Estimated by a model fitted to DFT

P-31c Ti6O(0001) on P63/mmc Pt2B(0001) was studied in ML-estimated r2SCAN+rVV10, where its W_sep equals 5.93 J m⁻².